# ML estimates for real and hypothetical materials

ML-DFT (r2SCAN) run on WSb2O6 (P-1) finished: electronic permittivity = 5.5
ML-r2SCAN on a learned potential's paths run on CdO (P63mc), O migration by the vacancy mechanism, charge: -2, path: the easiest finished: migration barrier = 1.1 eV